Learned estimates of DFT results for materials that may not exist (not first-principles results).

With ML-r2SCAN+rVV10, we obtain for the AlBa8Li3Sb4Te5 (001) surface (No. 90) an ionization potential of 3.35 eV.

With ML-r²SCAN, we obtain for the (112) surface of In4Pb3O12 (P-1) an ionization potential of 6.96 eV.

Calculations on the F23Sb3Sr4 (010) surface (No. 9) with ML-r²SCAN yield an ionization potential of 9.56 eV.

With ML-r2SCAN+rVV10, we obtain for the (21-31) surface of LiInS2 (R-3m) an ionization potential of 5.91 eV.